Estimated by a model fitted to DFT

4H-SiC, complex of a potassium interstitial defect and fluorine replacing carbon | ML-estimated HSE06 (remark: shallow levels aren't counted) | transition level above valence band (+3/+2): 0.4 eV
polar orthorhombic HfO2 (Pca21, no. 29), complex of titanium replacing hafnium and tellurium replacing oxygen | ML-HSE06 (remark: shallow levels aren't counted) | transition level above valence band (+6/+4): 0.79 eV